Approximate values from a learned model (not simulated directly).

LaMg2VN4 (Pmn21), N vacancy by ML-hybrid DFT (HSE06) (remark: further charges may be stable) -> ε(0/+1) − E_v 2.45 eV
stannite-type Cu2CdSnTe4, Mg dopant on a Cu site by ML-r2SCAN+rVV10 with HSE06 band edges (remark: further charges may be stable) -> ε(0/+1) − E_v 0.67 eV
Mg2ZnSeS2 (Cmc21), F on Se's site by ML-r2SCAN with HSE06 band edges (remark: further charges may be stable) -> ε(0/+1) − E_v 2.86 eV
Ba5Ta2O9(O2) (C2/c), Cl dopant on an O site by ML-hybrid DFT (HSE06) (remark: further charges may be stable) -> ε(0/+1) − E_v 2.62 eV